non-crystalline Ti-Pb-O (cation ratio Ti:Pb = 63:37); ML-r²SCAN+rVV10 (remark: a learned potential made the glass); ΔE$_f$ -2.76 eV/atom
Au (Im-3m), dilute-limit Co incorporation; ML-r2SCAN; ΔH$_{sol}$ (elemental solute reference) 0.64 eV
non-crystalline Ti-Zr-Sr-Hf-O (cation ratio Ti:Zr:Sr:Hf = 64:18:11:7); ML-r²SCAN+rVV10 (remark: a learned potential made the glass); ΔE$_f$ -3.44 eV/atom
F-43m CdSe(110) on I4/mmm Tb2O2Te(101); ML-r²SCAN+rVV10 with HSE06 band edges (remark: 4f levels left out); valence band offset ΔE$_v$ (positive if lower in Tb$_2$O$_2$Te) -0.94 eV
GaTlF$_6$ (R-3); ML-r2SCAN; r2SCAN electronic dielectric constant 2.57
non-crystalline La-Si-Hf-O (cation ratio La:Si:Hf = 63:24:13); ML-r²SCAN+rVV10 (remark: a learned potential made the glass); density (d) 5.94 g/cm3
junction between InGaAs (In fraction 0.875) and In$_{0.25}$Al$_{0.25}$Ga$_{0.5}$As, pseudomorphic on InAs(001); ML-HSE06+SOC (remark: this method failed a lab check); conduction band offset ΔE$_c$ (positive if lower in In$_{0.875}$Ga$_{0.125}$As) 0.40 eV
AlIn$_2$AsSe$_3$ (Pccn); ML-r²SCAN+rVV10; modulus of elasticity in shear 19.5 GPa